crystal & space group & method & remark & result \\
\hline
hexagonal Bi2Ni2S5 & No. 194 & ML-r²SCAN+rVV10 & - & ΔH_f -0.33 eV/atom \\
monoclinic Na2Mg3H8 & No. 12 & ML-r²SCAN & - & hole effective mass 1.75 m0 \\
W (110) coating on LiF (110) & - & ML-r²SCAN+rVV10 & this method failed a lab check & work of separation W_sep 0.70 J/m^2 \\
a-Ti0.8Si0.2O2/Si gate stack & - & ML-r²SCAN with hybrid band edges & a learned potential made the glass; this method failed a lab check & conduction-band offset (Ti0.8Si0.2O2 minus Si) 0.36 eV \\
BaZnO2 (0001) [P3_121] deposited on AgScO2 (0001) [R-3m] & - & ML-r²SCAN+rVV10 & this method failed a lab check & work of separation W_sep 2.00 J/m^2 \\
rhombohedral aluminum monosulfide & No. 160 & ML-r²SCAN & - & rigidity modulus 16.9 GPa \\
cubic Sc4Te3 & No. 220 & ML-r²SCAN & - & predicted band gap 0.00 eV \\
orthorhombic Am3Sc6Be2V4O23 & No. 55 & ML-r²SCAN+U & - & incompressibility 179 GPa \\